Estimated by a model fitted to DFT

film of silicon(111) on gadolinium niobate (110) by ML-estimated r2SCAN+rVV10 => work of separation per unit area 1.55 J/m2
film of V$_3$B$_4$(112) on Cu$_3$Al(001) by ML-estimated r2SCAN+rVV10 => work of separation per unit area 3.16 J/m2
I4/mcm TiSb2(101) on Pm-3m LiTl(100) by ML-estimated r2SCAN+rVV10 => work of separation per unit area 1.34 J/m2
film of niobium(110) on cobalt chromite (100) by ML-estimated r2SCAN+rVV10 (remark: this method failed a lab check: work of separation) => work of separation per unit area 3.79 J/m2
film of dinickel silicide (100) on silicon(111) by ML-estimated r2SCAN+rVV10 (remark: this method failed a lab check: work of separation) => work of separation per unit area 3.98 J/m2
film of PdHg(110) on Ru$_7$B$_3$(0001) by ML-estimated r2SCAN+rVV10 => work of separation per unit area 2.9 J/m2
film of nickel carbide (11$\bar{2}$3) on pentaniobium trisilicide (101) by ML-estimated r2SCAN+rVV10 => work of separation per unit area 4.23 J/m2
film of hafnium dihydride (101) on strontium bismuth tantalate (100) by ML-estimated r2SCAN+rVV10 (remark: this method failed a lab check: work of separation) => work of separation per unit area 2.47 J/m2
film of SmSF(001) on strontium selenide (100) by ML-estimated r2SCAN+rVV10 => work of separation per unit area 0.39 J/m2
film of NbRh$_3$(100) on Bi$_2$Al$_4$O$_9$(001) by ML-estimated r2SCAN+rVV10 (remark: this method failed a lab check: work of separation) => work of separation per unit area 1.78 J/m2
film of CoPt(001) on scandium monoselenide (100) by ML-estimated r2SCAN+rVV10 => work of separation per unit area 2.64 J/m2
film of TaNi$_2$(110) on Ag$_3$PSe$_4$(010) by ML-estimated r2SCAN+rVV10 (remark: this method failed a lab check: work of separation) => work of separation per unit area 2.04 J/m2
film of lithium(111) on Pd$_3$Sn(111) by ML-estimated r2SCAN+rVV10 => work of separation per unit area 2.15 J/m2
film of NbRh$_3$(111) on cobalt aluminide (110) by ML-estimated r2SCAN+rVV10 => work of separation per unit area 4.57 J/m2
film of niobium diselenide (0001) on trivanadium silicide (110) by ML-estimated r2SCAN+rVV10 => work of separation per unit area 2.55 J/m2
Fm-3m Ag(100) on Pm-3m NbO(110) by ML-estimated r2SCAN+rVV10 => work of separation per unit area 1.4 J/m2
film of HfMo$_2$(100) on Sr$_2$Sn(001) by ML-estimated r2SCAN+rVV10 (remark: this method failed a lab check: work of separation) => work of separation per unit area 1.99 J/m2
film of trimolybdenum silicide (100) on osmium monosilicide (100) by ML-estimated r2SCAN+rVV10 (remark: this method failed a lab check: work of separation) => work of separation per unit area 5.45 J/m2
film of hexagonal niobium nitride (10$\bar{1}$2) on YPd$_3$(111) by ML-estimated r2SCAN+rVV10 => work of separation per unit area 3.26 J/m2
film of dititanium oxide (01$\bar{1}$1) on platinum silicide (100) by ML-estimated r2SCAN+rVV10 => work of separation per unit area 3.45 J/m2
P42/mnm TaO2(100) on Cmcm Zr3AlN(001) by ML-estimated r2SCAN+rVV10 => work of separation per unit area 1.94 J/m2
film of Mo$_5$Ge$_3$(110) on silver cobalt oxide (0001) by ML-estimated r2SCAN+rVV10 (remark: this method failed a lab check: work of separation) => work of separation per unit area 2.5 J/m2
Pm-3m TbHg(100) on P4/mmm TiAlN2(001) [rock salt (100)] by ML-estimated r2SCAN+rVV10 => work of separation per unit area 2.34 J/m2
R-3c Al2O3(01-12) on Cmc21 Ge2ON2(010) by ML-estimated r2SCAN+rVV10 => work of separation per unit area 2.17 J/m2
calcium(001) bonded to tungsten disilicide (001) (molybdenum disilicide structure) by ML-estimated r2SCAN+rVV10 (remark: this method has passed no lab check, and failed one on pairs that react) => interface separation energy 2.63 J/m2
calcium(001) bonded to lanthanum hexaboride (111) (calcium hexaboride structure) by ML-estimated r2SCAN+rVV10 (remark: this method has passed no lab check, and failed one on pairs that react) => interface separation energy 1.43 J/m2
C2/c Pd5B2(100) on Pnna BiNbO4(010) by ML-estimated r2SCAN+rVV10 (remark: this method failed a lab check: work of separation) => work of separation per unit area 1.39 J/m2
film of Cu$_3$Al(001) on tantalum monoboride (001) by ML-estimated r2SCAN+rVV10 => work of separation per unit area 4.27 J/m2
CuZn(110) bonded to dititanium nitride (111) (anti-rutile structure) by ML-estimated r2SCAN+rVV10 (remark: this method has passed no lab check, and failed one on pairs that react) => interface separation energy 2.56 J/m2
film of magnesium(10$\bar{1}$1) on thallium(10$\bar{1}$0) by ML-estimated r2SCAN+rVV10 => work of separation per unit area 1.1 J/m2
Mg(0001) on TaN-ended TaN(10−11) (tungsten carbide structure) by ML-estimated r2SCAN+rVV10 (remark: this method has passed no lab check, and failed one on pairs that react) => interface separation energy 2.47 J/m2
Im-3m K(110) on R-3c Ba3W2O9(01-12) by ML-estimated r2SCAN+rVV10 (remark: this method failed a lab check: work of separation) => work of separation per unit area 0.61 J/m2